P-3m1 Ta2C(10-10) on P4/nmm LaCuOSe(101); ML-r²SCAN+rVV10; shortest interatomic distance across the interface: 2.0 Å
film of AlInN$_{2}$ (100) (Pmc2$_{1}$) [wurtzite (11-20)] on Mg$_{3}$NF$_{3}$ (100) (Pm$\bar{3}$m); ML-r²SCAN+rVV10; shortest interatomic distance across the interface: 1.9 Å
film of KLaO$_{2}$ (10$\bar{1}$4) (R$\bar{3}$m) on PrN (100) (Fm$\bar{3}$m); ML-r²SCAN+rVV10; shortest interatomic distance across the interface: 2.5 Å
film of ThOTe (001) (P4/nmm) on SrTiO$_{3}$ (100) (Pm$\bar{3}$m); ML-r²SCAN+rVV10; shortest interatomic distance across the interface: 3.1 Å
film of TiSi$_{2}$ (010) (Cmcm) on MoS$_{2}$ (0001) (P6$_{3}$/mmc); ML-r²SCAN+rVV10; shortest interatomic distance across the interface: 2.5 Å
film of HfO$_{2}$ (100) (P4$_{2}$/nmc) on BaB$_{2}$Se$_{6}$ (001) (Cmce); ML-r²SCAN+rVV10; shortest interatomic distance across the interface: 2.7 Å
film of Bi (0001) (R$\bar{3}$m) on TiIr$_{3}$ (111) (Pm$\bar{3}$m); ML-r²SCAN+rVV10; shortest interatomic distance across the interface: 2.7 Å
film of CaNb$_{2}$O$_{4}$ (100) (Pbcm) on ZnS (110) (F$\bar{4}$3m); ML-r²SCAN+rVV10; shortest interatomic distance across the interface: 2.5 Å
film of CuAl$_{2}$ (110) (I4/mcm) on NdRhO$_{3}$ (100) (Pnma); ML-r²SCAN+rVV10; shortest interatomic distance across the interface: 1.8 Å
film of PrHg (110) (Pm$\bar{3}$m) on GaAs (110) (F$\bar{4}$3m); ML-r²SCAN+rVV10; shortest interatomic distance across the interface: 2.8 Å
film of SnS (100) (Pnma) on Cu (111) (Fm$\bar{3}$m), fit 4; ML-r²SCAN+rVV10; shortest interatomic distance across the interface: 2.4 Å
film of SrZrO$_{3}$ (010) (Pnma) on AlF$_{3}$ (01$\bar{1}$2) (R$\bar{3}$c); ML-r²SCAN+rVV10; shortest interatomic distance across the interface: 1.8 Å
film of Au (111) (Fm$\bar{3}$m) on MgGeN$_{2}$ (010) (Pna2$_{1}$); ML-r²SCAN+rVV10; shortest interatomic distance across the interface: 2.2 Å
film of AgAlTe$_{2}$ (110) (I$\bar{4}$2d) on MoTe$_{2}$ (0001) (P6$_{3}$/mmc); ML-r²SCAN+rVV10; shortest interatomic distance across the interface: 3.7 Å
film of LiO (0001) (P6$_{3}$/mmc) on Li$_{2}$Te (111) (Fm$\bar{3}$m); ML-r²SCAN+rVV10; shortest interatomic distance across the interface: 1.9 Å
film of TiGe$_{2}$ (010) (Fddd) on YIr$_{2}$ (111) (Fd$\bar{3}$m); ML-r²SCAN+rVV10; shortest interatomic distance across the interface: 2.4 Å
film of TaAs (101) (I4$_{1}$md) on CuGaS$_{2}$ (101) (I$\bar{4}$2d); ML-r²SCAN+rVV10; shortest interatomic distance across the interface: 2.3 Å
Fd-3m Si(100) on Ibam Ba2ZnBi2(011); ML-r²SCAN+rVV10; shortest interatomic distance across the interface: 2.6 Å
film of V$_{2}$AlC (0001) (P6$_{3}$/mmc) on ZnO (11$\bar{2}$0) (P6$_{3}$mc); ML-r²SCAN+rVV10; shortest interatomic distance across the interface: 1.9 Å
film of IrO$_{2}$ (110) (P4$_{2}$/mnm) on Ba$_{2}$ZnBi$_{2}$ (010) (Ibam); ML-r²SCAN+rVV10; shortest interatomic distance across the interface: 2.3 Å
film of MoTe$_{2}$ (0001) (P6$_{3}$/mmc) on Mo$_{3}$Te$_{4}$ (10$\bar{1}$1) (R$\bar{3}$), fit 4; ML-r²SCAN+rVV10; shortest interatomic distance across the interface: 3.2 Å
film of Bi$_{2}$Ir$_{2}$O$_{7}$ (111) (Fd$\bar{3}$m) on PrHg (111) (Pm$\bar{3}$m); ML-r²SCAN+rVV10; shortest interatomic distance across the interface: 2.3 Å
film of TiTe$_{2}$ (0001) (P$\bar{3}$m1) on NiSi (111) (Pnma); ML-r²SCAN+rVV10; shortest interatomic distance across the interface: 2.5 Å
film of BaF$_{2}$ (111) (Fm$\bar{3}$m) on PrPt$_{2}$ (111) (Fd$\bar{3}$m); ML-r²SCAN+rVV10; shortest interatomic distance across the interface: 2.3 Å
film of Sn (110) (I4$_{1}$/amd) on FeSi (100) (P2$_{1}$3); ML-r²SCAN+rVV10; shortest interatomic distance across the interface: 2.5 Å
film of MgCl$_{2}$ (0001) (P$\bar{3}$m1) on SnSe (010) (Cmcm); ML-r²SCAN+rVV10; shortest interatomic distance across the interface: 3.6 Å
Imm2 Cu2SnTe3(101) on P63/mmc Cd(0001); ML-r²SCAN+rVV10; shortest interatomic distance across the interface: 2.7 Å
film of SmRh (111) (Pm$\bar{3}$m) on CaMg$_{2}$Sb$_{2}$ (0001) (P$\bar{3}$m1), fit 2; ML-r²SCAN+rVV10; shortest interatomic distance across the interface: 2.5 Å
film of Fe$_{4}$N (110) (Pm$\bar{3}$m) on BaB$_{2}$O$_{4}$ (11$\bar{2}$0) (R3c); ML-r²SCAN+rVV10; shortest interatomic distance across the interface: 1.9 Å
R-3 BaSnF6(01-12) on C2/m CuAl(001); ML-r²SCAN+rVV10; shortest interatomic distance across the interface: 1.8 Å
film of SrZn$_{2}$P$_{2}$ (0001) (P$\bar{3}$m1) on BaZnOS (110) (Cmcm); ML-r²SCAN+rVV10; shortest interatomic distance across the interface: 2.0 Å
film of BaO (100) (Fm$\bar{3}$m) on TiO$_{2}$ (100) (P4$_{2}$/mnm); ML-r²SCAN+rVV10; shortest interatomic distance across the interface: 3.0 Å